Surrogate-model predictions for real and hypothetical materials

When the (101) surface of GaPt3 (I4/mmm) is calculated with ML-DFT (r2SCAN), the half the trace of the surface stress tensor (tensile positive) is 2.32 N/m.
When a (110)-oriented surface of MnSn (P2_13) is calculated with ML-DFT (r2SCAN), the half the trace of the surface stress tensor (tensile positive) is 0.95 N/m.
We ran ML-DFT (r2SCAN) on the (110) surface of Ti5Zn4Al (P4/mmm) and found that its half the trace of the surface stress tensor (tensile positive) is 1.60 N/m.
When the (10-10) surface of Ga2Se3 (P61) is calculated with ML-r²SCAN+rVV10, the half the trace of the surface stress tensor (tensile positive) is 0.07 N/m.
When the (110) surface of LaPdP2 (Cmcm) is calculated with ML-DFT (r2SCAN), the half the trace of the surface stress tensor (tensile positive) is 0.97 N/m.
When a (0001)-oriented surface of Sb3Te12Ir5Pt4 (P-6c2) is calculated with ML-DFT (r2SCAN), the half the trace of the surface stress tensor (tensile positive) is 1.01 N/m.
We ran ML-DFT (r2SCAN) on a (001)-oriented surface of Ca3Au3Sn (Pnma) and found that its half the trace of the surface stress tensor (tensile positive) is 0.44 N/m.
When a (010)-oriented surface of Lu(SeO3)Cl (Pnma) is calculated with ML-DFT (r2SCAN), the half the trace of the surface stress tensor (tensile positive) is 0.57 N/m.
We ran ML-DFT (r2SCAN) on a (100)-oriented surface of Lu3Ag4Si4 (Immm) and found that its half the trace of the surface stress tensor (tensile positive) is 1.25 N/m.
We ran ML-DFT (r2SCAN) on a (101)-oriented surface of CoWH (P4/nmm) and found that its half the trace of the surface stress tensor (tensile positive) is 2.74 N/m.
When a (100)-oriented surface of Y2HfSe5 (Pnma) is calculated with ML-DFT (r2SCAN), the half the trace of the surface stress tensor (tensile positive) is 0.55 N/m.
We ran ML-DFT (r2SCAN) on a (10-11)-oriented surface of Sr6NdGd(BO3)6 (R-3) and found that its half the trace of the surface stress tensor (tensile positive) is -0.09 N/m.
We ran ML-DFT (r2SCAN) on a (010)-oriented surface of NaLa2OsO6 (P2_1/c) and found that its half the trace of the surface stress tensor (tensile positive) is -0.14 N/m.
When a (10-10)-oriented surface of Sm3TeGaS7 (P6_3) is calculated with ML-DFT (r2SCAN), the half the trace of the surface stress tensor (tensile positive) is 0.54 N/m.
When a (110)-oriented surface of MgZnS2 (Pmc2_1) is calculated with ML-DFT (r2SCAN), the half the trace of the surface stress tensor (tensile positive) is 0.04 N/m.
When a (20-1)-oriented surface of Sc5TiN4 (C2/m) is calculated with ML-DFT (r2SCAN), the half the trace of the surface stress tensor (tensile positive) is 1.46 N/m.
We ran ML-DFT (r2SCAN) on a (001)-oriented surface of BaAgSeF (P4/nmm) and found that its half the trace of the surface stress tensor (tensile positive) is -0.84 N/m.
We ran ML-r²SCAN+U on a (001)-oriented surface of AcFeO3 (Pnma) and found that its half the trace of the surface stress tensor (tensile positive) is 1.73 N/m.
We ran ML-r²SCAN+U on a (01-12)-oriented surface of PbTi2Si2O(PO4)6 (R-3) and found that its half the trace of the surface stress tensor (tensile positive) is 0.63 N/m.
When a (100)-oriented surface of Mg6Cu2Zn (Immm) is calculated with ML-DFT (r2SCAN), the half the trace of the surface stress tensor (tensile positive) is 0.77 N/m.
We ran ML-r²SCAN+rVV10 on a (0001)-oriented surface of As4Te3S3 (R-3m) and found that its half the trace of the surface stress tensor (tensile positive) is 0.12 N/m.
When the (112) surface of Nb4Mo3Ru (Pmmm) is calculated with ML-DFT (r2SCAN), the half the trace of the surface stress tensor (tensile positive) is 2.81 N/m.
We ran ML-DFT (r2SCAN) on a (001)-oriented surface of ScHf3Se6 (C2/m) and found that its half the trace of the surface stress tensor (tensile positive) is -0.20 N/m.
When a (100)-oriented surface of Cu4Te4AsP3 (C2/m) is calculated with ML-DFT (r2SCAN), the half the trace of the surface stress tensor (tensile positive) is 0.32 N/m.
We ran ML-DFT (r2SCAN) on a (100)-oriented surface of RbTaP2O8 (Pnma) and found that its half the trace of the surface stress tensor (tensile positive) is 0.10 N/m.
We ran ML-r²SCAN+U on a (110)-oriented surface of trirutile LiFe2F6 (P4_2nm) and found that its half the trace of the surface stress tensor (tensile positive) is 0.44 N/m.
When a (110)-oriented surface of Ca2PdIn8 (P4/mmm) is calculated with ML-DFT (r2SCAN), the half the trace of the surface stress tensor (tensile positive) is 0.87 N/m.
We ran ML-r²SCAN+rVV10 on the (10-11) surface of AgCSeO3F3 (R-3) and found that its half the trace of the surface stress tensor (tensile positive) is 0.00 N/m.
When the (0001) surface of La5Al3 (P63/mcm) is calculated with ML-DFT (r2SCAN), the half the trace of the surface stress tensor (tensile positive) is 0.41 N/m.
We ran ML-DFT (r2SCAN) on a (10-1)-oriented surface of Ta2Se3 (P2_1/m) and found that its half the trace of the surface stress tensor (tensile positive) is 0.69 N/m.
When a (100)-oriented surface of Cu7Se2 (P2_1/c) is calculated with ML-DFT (r2SCAN), the half the trace of the surface stress tensor (tensile positive) is 0.66 N/m.
When a (31-2)-oriented surface of Na2PbO2 (C2/c) is calculated with ML-DFT (r2SCAN), the half the trace of the surface stress tensor (tensile positive) is 0.36 N/m.